# Surrogate-model predictions for known or invented materials (not calculations)

Calculations on In0.5Al0.5As/In0.3125Al0.6875As0.9375P0.0625 on AlAs0.375Sb0.625(001) with ML-HSE06+SOC (remark: this method failed a lab check) yield a conduction band offset Ec(In₀.₃₁₂₅Al₀.₆₈₇₅As₀.₉₃₇₅P₀.₀₆₂₅) − Ec(In₀.₅Al₀.₅As) of 0.3 eV. With ML-HSE06+SOC, we obtain for InP/In0.0625Al0.75Ga0.1875As on Al0.6875Ga0.3125P(110) (remark: this method failed a lab check) a conduction band offset Ec(In₀.₀₆₂₅Al₀.₇₅Ga₀.₁₈₇₅As) − Ec(InP) of 0.2 eV. Calculations on a ZnₓCd₁₋ₓSe (x = 0.1875)/AlAs₁₋ₓSbₓ (x = 0.3125) heterostructure, strained to InP (110) with ML-HSE06+SOC (remark: this method failed a lab check) yield a conduction band offset Ec(AlAs₀.₆₈₇₅Sb₀.₃₁₂₅) − Ec(Zn₀.₁₈₇₅Cd₀.₈₁₂₅Se) of 1.0 eV. Calculations on a GaAs₁₋ₓSbₓ (x = 0.6875)/InₓGa₁₋ₓAs (x = 0.375) heterostructure, strained to GaAs (001) with ML-HSE06+SOC (remark: this method failed a lab check) yield a conduction band offset Ec(In₀.₃₇₅Ga₀.₆₂₅As) − Ec(GaAs₀.₃₁₂₅Sb₀.₆₈₇₅) of -0.5 eV. With ML-HSE06+SOC, we obtain for an Al₀.₄₃₇₅Ga₀.₅₆₂₅As₀.₉₃₇₅Sb₀.₀₆₂₅/AlₓGa₁₋ₓAs (x = 0.4375) heterostructure, strained to GaAs (001) (remark: this method failed a lab check) a conduction band offset Ec(Al₀.₄₃₇₅Ga₀.₅₆₂₅As) − Ec(Al₀.₄₃₇₅Ga₀.₅₆₂₅As₀.₉₃₇₅Sb₀.₀₆₂₅) of 0.0 eV. With ML-HSE06+SOC, we obtain for a CdₓMg₁₋ₓS (x = 0.0625)/GaAs₁₋ₓSbₓ (x = 0.5) heterostructure, strained to GaAs (110) (remark: this method failed a lab check) a conduction band offset Ec(GaAs₀.₅Sb₀.₅) − Ec(Cd₀.₀₆₂₅Mg₀.₉₃₇₅S) of -0.4 eV. With ML-HSE06+SOC, we obtain for Si0.53125Ge0.46875/Si0.5Ge0.5 on Ge(001) (remark: this method failed a lab check) a conduction band offset Ec(Si₀.₅Ge₀.₅) − Ec(Si₀.₅₃₁₂₅Ge₀.₄₆₈₇₅) of 0.0 eV. With ML-HSE06+SOC, we obtain for In0.375Ga0.625As/In0.25Al0.75As on InP(001) (remark: this method failed a lab check) a conduction band offset Ec(In₀.₂₅Al₀.₇₅As) − Ec(In₀.₃₇₅Ga₀.₆₂₅As) of 0.8 eV. With ML-HSE06+SOC, we obtain for an In₀.₁₈₇₅Ga₀.₈₁₂₅As₀.₆₂₅Sb₀.₃₇₅/GaAs₁₋ₓSbₓ (x = 0.9375) heterostructure, strained to Al₀.₀₆₂₅Ga₀.₉₃₇₅As (001) (remark: this method failed a lab check) a conduction band offset Ec(GaAs₀.₀₆₂₅Sb₀.₉₃₇₅) − Ec(In₀.₁₈₇₅Ga₀.₈₁₂₅As₀.₆₂₅Sb₀.₃₇₅) of 0.2 eV. Calculations on an InₓGa₁₋ₓAs (x = 0.1875)/Al₀.₆₂₅Ga₀.₃₇₅As₀.₂₅Sb₀.₇₅ heterostructure, strained to CdTe (001) with ML-HSE06+SOC (remark: this method failed a lab check) yield a conduction band offset Ec(Al₀.₆₂₅Ga₀.₃₇₅As₀.₂₅Sb₀.₇₅) − Ec(In₀.₁₈₇₅Ga₀.₈₁₂₅As) of 1.1 eV. Calculations on In0.3125Ga0.6875As0.625P0.375/Si0.125Ge0.75Sn0.125 on GaAs(001) with ML-HSE06+SOC (remark: this method failed a lab check) yield a conduction band offset Ec(Si₀.₁₂₅Ge₀.₇₅Sn₀.₁₂₅) − Ec(In₀.₃₁₂₅Ga₀.₆₈₇₅As₀.₆₂₅P₀.₃₇₅) of 0.0 eV. With ML-HSE06+SOC, we obtain for GaAs0.875P0.125/InP on GaSb(110) (remark: this method failed a lab check) a conduction band offset Ec(InP) − Ec(GaAs₀.₈₇₅P₀.₁₂₅) of 0.3 eV.